Estimates from a network trained on simulations for possibly hypothetical materials.

[ML-r2SCAN] Nb2TaYS8 (space group Pm, monoclinic): plasma frequency = 1.7 eV
[ML-GW (G₀W₀@r²SCAN)] MgOHF (space group Pnma, orthorhombic): predicted band gap = 9.1 eV
[ML-r²SCAN+rVV10 with HSE06 band edges] RuAl2 (001)/CuInS2 (110), coincidence cell 2: valence offset (film less substrate) = 1.2 eV
[ML-r²SCAN+rVV10] Bi2O2Te (101) on top of Ba5Nb4O15 (0001) (remark: this method failed a lab check): work of separation = 0.7 J/m²
[ML-r²SCAN+rVV10 with HSE06 band edges] Pt3Sn (111) on top of corundum-type Al2O3 (11−20): electron barrier = 3.7 eV
[ML-r2SCAN] YMoAlC (space group Amm2), (100) surface: work function = 3.6 eV
[ML-r²SCAN+rVV10] amorphous Bi68Ga23Nb9 oxide (remark: a learned potential made the glass): Young's modulus = 51 GPa
[ML-r²SCAN+rVV10] Ac5Sb5Se3 (space group I4mm, tetragonal), (110) facet: work function = 3.7 eV